ML estimates for possibly hypothetical materials.

When Pnma Pt2Ge3(100) on P63mc BeO(11-20) is calculated with ML-r²SCAN+rVV10 with HSE06 band edges (remark: this method failed a lab check), the n-type Schottky barrier is 5.1 eV.